Surrogate-model predictions

[estimated r2SCAN] Ge (space group Fd-3m), Ni_Ge–V_Ge complex [0], diamond-cubic: long-range migration barrier = 0.99 eV
[ML-predicted r2SCAN] BAs (space group F-43m), interstitial Si diffusion, zinc-blende, charge 0: energy barrier for diffusion (excluding formation) = 1.18 eV